Surrogate-model predictions

Within ML-HSE06, Si on Al's site next to Sn on Al's site in theta-Al2O3 [C2/m] is found to have a neutral-state association energy of 2.05 eV.
Within ML-predicted hybrid DFT (HSE06), F on O's site next to interstitial vanadium (V, which isn't a vacancy) in HfO2 [Pca21] (remark: shallow levels aren't counted) is found to have a (+1/0) charge transition level above the VBM of 4.63 eV.
The Ag_C substitutional defect as a nearest neighbour of Cl at an interstitial site in 3C-SiC was studied in surrogate HSE06 (remark: shallow levels aren't counted), where its charge transition level (0/-1) below the conduction band minimum equals 0.79 eV.